Task: estimate the ML-r²SCAN+rVV10 result for FPSiSn2 (space group Pc, No. 7).
Answer: estimated energy gap 0.12 eV

Q: What does ML-r²SCAN+rVV10 give for the (100) surface plane of NbSe3Tl (space group P21/c, No. 14)?
A: The surface energy per unit area is 0.25 J m⁻².

Q: What does ML-RPBE give for the (102) surface plane of As2CaCo (space group P4/nmm, No. 129)?
A: The Cl adsorption energy (RPBE) is -1.75 eV.

Task: estimate the ML-r²SCAN+U result for AsFeO5Sr (space group P212121, No. 19).
Answer: hole mass 6.4 m_0

Q: What does ML-r²SCAN+rVV10 with HSE06 band edges give for Au(001) on MgTiO3(0001) (ilmenite structure)?
A: The φ_Bn is 3.06 eV.

Task: estimate the ML-r2SCAN meta-GGA result for Ti3Re2OsC4 (space group C2).
Answer: ω_p 2.90 eV

Q: What does ML-r²SCAN+rVV10 give for bilayer Ti5As2S4 (remark: this method failed a lab check)?
A: The ideal work of separation is 0.396 J m⁻².

Task: estimate the ML-r2SCAN meta-GGA result for AuLa on amorphous HfO2 with 7 O/nm² between them (remark: a learned potential made the glass).
Answer: ideal work of separation with unrelaxed surfaces 3.54 J m⁻²

Q: What does ML-r2SCAN meta-GGA give for a-Zn0.51Al0.34Si0.15O1.32 (remark: a learned potential made the glass)?
A: The static relative permittivity ε_r is 9.4.

Task: estimate the ML-r2SCAN meta-GGA result for a dilute Co solute in Cu (space group Fm-3m).
Answer: solution energy relative to the elemental solute 0.53 eV

Task: estimate the ML-r²SCAN+rVV10 result for Cd2Cs2O4Sr (space group R3m, No. 160).
Answer: G 19.3 GPa

Task: estimate the ML-r²SCAN+rVV10 result for Br3FrRb2 (space group P-3m1, No. 164).
Answer: hole mass 4.0 m_0